Predictions of a model fitted to DFT for real and hypothetical materials (not first-principles results)

Calculations on DyScMn2Ga2 in P3m1 with ML-r2SCAN yield a phonon-limited resistivity at 300 K of 76 μΩ cm.
With ML-PBEsol, we obtain for ordered U2Sn0.75Ge0.25Ru2 in I-4m2 a phonon-limited resistivity at 300 K of 196 μΩ cm.
With ML-PBEsol, we obtain for Zr2HfB6 in P6/mmm a phonon-limited resistivity at 300 K of 6 μΩ cm.
Calculations on La4Sb2N in I4/mmm with ML-r2SCAN yield a phonon-limited resistivity at 300 K of 94 μΩ cm.
With ML-r2SCAN, we obtain for Re4MnAlB2 in P-6m2 a phonon-limited resistivity at 300 K of 64 μΩ cm.
Calculations on ordered Ba0.25Sr0.75Bi2Ir2 in R-3 with ML-r2SCAN yield a phonon-limited resistivity at 300 K of 144 μΩ cm.
With ML-r2SCAN, we obtain for LaPdAuSn in P63mc a phonon-limited resistivity at 300 K of 41 μΩ cm.
With ML-r2SCAN, we obtain for Zr5Ge3N in P63/mcm a phonon-limited resistivity at 300 K of 71 μΩ cm.
Calculations on WMn3 in P2/m with ML-PBEsol + SOC yield a phonon-limited resistivity at 300 K of 94 μΩ cm.
With ML-r2SCAN, we obtain for Y3Al16In5CoCu6 in Pm a phonon-limited resistivity at 300 K of 20 μΩ cm.
With ML-PBEsol, we obtain for ScAg2Al in P63/mmc a phonon-limited resistivity at 300 K of 26 μΩ cm.
With ML-PBEsol, we obtain for Sr4Fe2Cu2WO14 in P1 a phonon-limited resistivity at 300 K of 72 μΩ cm.
With ML-r2SCAN, we obtain for HfRu3C in Pm-3m a phonon-limited resistivity at 300 K of 13 μΩ cm.
Calculations on SeSi in Pm-3m with ML-r2SCAN yield a phonon-limited resistivity at 300 K of 36 μΩ cm.
Calculations on Sr4Ca4PdPt3 in P-6m2 with ML-r2SCAN yield a phonon-limited resistivity at 300 K of 32 μΩ cm.
Calculations on ScSb2 in Pa-3 with ML-PBEsol + SOC yield a phonon-limited resistivity at 300 K of 49 μΩ cm.
Calculations on Mn2Co3Ga in P-3m1 with ML-r2SCAN yield a phonon-limited resistivity at 300 K of 39 μΩ cm.
Calculations on Bi7SbPd16Au4 in Fm-3m with ML-r2SCAN yield a phonon-limited resistivity at 300 K of 48 μΩ cm.
Calculations on Sc15Ge2SbAu6 in I4/mcm with ML-PBEsol yield a phonon-limited resistivity at 300 K of 160 μΩ cm.
With ML-r2SCAN, we obtain for Nd3Mn10Pd5 in P6/mmm a phonon-limited resistivity at 300 K of 93 μΩ cm.
Calculations on ThCo5AsP2H in Cmcm with ML-PBEsol yield a phonon-limited resistivity at 300 K of 45 μΩ cm.
With ML-PBEsol + SOC, we obtain for Mo3C2H in P-62m a phonon-limited resistivity at 300 K of 15 μΩ cm.
Calculations on V2Al3C in P63/mmc with ML-r2SCAN yield a phonon-limited resistivity at 300 K of 28 μΩ cm.
Calculations on BaIr2P2 in I4/mmm with ML-r2SCAN yield a phonon-limited resistivity at 300 K of 38 μΩ cm.
With ML-r2SCAN, we obtain for La15Ho2Sb14 in I41md a phonon-limited resistivity at 300 K of 52 μΩ cm.
Calculations on Ca2Ti5HN7 in P1 with ML-r2SCAN yield a phonon-limited resistivity at 300 K of 83 μΩ cm.
With ML-r2SCAN, we obtain for DyY5Zn10CuPd10 in P-62m a phonon-limited resistivity at 300 K of 36 μΩ cm.
Calculations on YInZr2 in P4/nmm with ML-PBEsol + SOC yield a phonon-limited resistivity at 300 K of 66 μΩ cm.
With ML-r2SCAN, we obtain for Y2MgPd2 in P4/mbm a phonon-limited resistivity at 300 K of 37 μΩ cm.
With ML-PBEsol, we obtain for Nb6Au9CN2 in P4/mmm a phonon-limited resistivity at 300 K of 31 μΩ cm.
Calculations on Sr4In3Tl in I4/mmm with ML-r2SCAN yield a phonon-limited resistivity at 300 K of 32 μΩ cm.
Calculations on Zr3Sc6H6N2O3 in Cm with ML-r2SCAN yield a phonon-limited resistivity at 300 K of 50 μΩ cm.